These calculated values have been blurred a little, so none is exact.

In approximate HSE06, the migration barrier (along [0 0 1]) associated with S migration by the interstitial mechanism in GeO2 (P3121, α-quartz, charge 0) is about 0.67 eV.
The approximate HSE06 value of the migration barrier (within the (0 0 1) plane) for diffusion of interstitial manganese in bulk 2H-tungsten disulfide (P6₃/mmc, neutral charge state, unpaired electrons: 3) (remark: In r2SCAN, at the highest saddle, 1.0 electrons are in levels that lie above the host's conduction edge or under 0.15 eV below it, so they may be the host's, and the defect may not hold this charge there) is 0.4 eV.
With exchange and correlation described by approximate r²SCAN, the migration barrier (along [0 0 1]) for vanadium migration by the interstitial mechanism in SnO2 (P42/mnm, rutile, charge +3, unpaired electrons: 2) is 0.5 eV.
Density functional theory with approximate HSE06 puts the migration barrier (within the (0 0 1) plane) for diffusion of interstitial hafnium in aluminum nitride (AlN) (4+ charge state) (remark: In r2SCAN a form with the displaced host atom further from the guest, or the host further rearranged, lies up to 0.6 eV below the lowest compact form) at 2.18 eV.
Approximate HSE06 puts the migration barrier (within the (0 0 1) plane) for diffusion of interstitial hafnium in ordered zinc-blende In₀.₅Ga₀.₅As (P-4m2, 2+ charge state) at about 1.1 eV.
Turning to vacancy-mediated tungsten diffusion on the tantalum sublattice in rock-salt tantalum carbide (Fm-3m), the approximate r²SCAN migration barrier (in all three dimensions) amounts to about 5.09 eV.
With the approximate r²SCAN functional, the migration barrier (in all three dimensions) for diffusion of interstitial nitrogen in cuprite cuprous oxide (Pn-3m, 1+ charge state, unpaired electrons: 2) works out to 1.1 eV.
Result for diffusion of interstitial manganese in rhombohedral lithium tantalate (R3c, 2+ charge state, unpaired electrons: 5), approximate r²SCAN level, migration barrier (in all three dimensions): about 2.5 eV.
Density functional theory with approximate r²SCAN puts the migration barrier (within the (0 0 1) plane) for diffusion of interstitial indium in rhombohedral yttrium oxyfluoride (R-3m, 1+ charge state) at about 1.33 eV.
According to approximate r²SCAN, the migration barrier (within the (0 0 1) plane) for diffusion of interstitial copper in rhombohedral lithium tantalate (R3c, 1+ charge state) equals about 0.48 eV.
What does approximate r²SCAN give for the migration barrier (in all three dimensions) of vacancy-mediated nitrogen diffusion on the oxygen sublattice in corundum alumina (R-3c, 1- charge state) (remark: At the highest saddle the closed shell isn't the lowest electronic state)? about 5.2 eV.
Q: What is the approximate HSE06 migration barrier (along [0 1 0]) for diffusion of interstitial antimony in orthorhombic yttrium fluoride (Pnma, 3+ charge state)? A: about 1.52 eV.
We report the approximate HSE06 migration barrier (along [0 0 1]) for diffusion of interstitial titanium in β-silicon nitride (P6₃/m, 2+ charge state, unpaired electrons: 2) as about 1.06 eV.
The approximate HSE06 number for the migration barrier (along [0 1 0]) of diffusion of interstitial silicon in θ-alumina (C2/m, neutral charge state) is about 0.86 eV.
Within the approximate HSE06 approximation, the migration barrier (in all three dimensions) for diffusion of interstitial aluminum in diamond-cubic carbon (Fd-3m, 3+ charge state) takes the value about 2.09 eV.
For vacancy-mediated rhenium diffusion on the titanium sublattice in titanium nitride (TiN), approximate r²SCAN gives the migration barrier (in all three dimensions) as 4.38 eV.
